ML-r2SCAN gives crystalline Ti3ZrN4 on an a-HfO2 substrate, with 7 interfacial O atoms per nm² (remark: a learned potential made the glass; this method failed a lab check) an effective work function of 5.0 eV. ML-r2SCAN gives Mg3Os on amorphous HfO2 (remark: a learned potential made the glass; this method failed a lab check) an effective work function of 3.3 eV. ML-r2SCAN gives crystalline Nb3ZrN4 on amorphous ZrO2 with 7 O/nm² between them (remark: a learned potential made the glass; this method failed a lab check) an effective work function of 4.7 eV. ML-r2SCAN predicts that crystalline Hf on an a-SiO2 substrate (remark: a learned potential made the glass; this method failed a lab check) has an effective work function of 3.7 eV. ML-r2SCAN predicts that crystalline Zn on an a-Al2O3 substrate (remark: a learned potential made the glass; this method failed a lab check) has an effective work function of 4.0 eV. ML-r2SCAN predicts that MoCa on an a-SiO2 substrate (remark: a learned potential made the glass; this method failed a lab check) has an effective work function of 3.0 eV. ML-r2SCAN predicts that Zn3Os on amorphous Al2O3 (remark: a learned potential made the glass; this method failed a lab check) has an effective work function of 3.8 eV. ML-r2SCAN gives RePt on an a-ZrO2 substrate (remark: a learned potential made the glass; this method failed a lab check) an effective work function of 4.6 eV. ML-r2SCAN predicts that largely disordered Re3Ta on an a-HfO2 substrate, with 7 interfacial O atoms per nm² (remark: a learned potential made the glass; this method failed a lab check) has an effective work function of 4.6 eV. ML-r2SCAN gives largely disordered Ru3Ti on an a-Al2O3 substrate, with 7 interfacial O atoms per nm² (remark: a learned potential made the glass; this method failed a lab check) an effective work function of 5.1 eV. ML-r2SCAN predicts that Hf3Sn on amorphous SiO2 (remark: a learned potential made the glass; this method failed a lab check) has an effective work function of 4.0 eV. ML-r2SCAN gives Ba3V on an a-ZrO2 substrate (remark: a learned potential made the glass; this method failed a lab check) an effective work function of 3.5 eV. ML-r2SCAN gives MoW on an a-Al2O3 substrate, with 7 interfacial O atoms per nm² (remark: a learned potential made the glass; this method failed a lab check) an effective work function of 4.8 eV. ML-r2SCAN predicts that Sb3Mo on an a-SiO2 substrate (remark: a learned potential made the glass; this method failed a lab check) has an effective work function of 4.4 eV. ML-r2SCAN predicts that largely disordered Ni3Zr on amorphous ZrO2 (remark: a learned potential made the glass; this method failed a lab check) has an effective work function of 3.8 eV. ML-r2SCAN gives crystalline Nb3WC4 on an a-ZrO2 substrate (remark: a learned potential made the glass; this method failed a lab check) an effective work function of 4.1 eV.